Estimated by a model fitted to DFT

ML-predicted HSE06 run on HfO2 (No. 29), Ni–Ba defect pair (NiHf–BaHf) finished: binding energy E_b (neutral defects, positive means attraction) = 1.6 eV
ML-estimated HSE06 run on monoclinic Ga2O3, Ga–C defect pair (Ga_i–C_Ga) finished: binding energy E_b ((C_Ga–Ga_i) (q = +4) from C_Ga (q = +1) + Ga_i (q = +3), positive means attraction) = 0.53 eV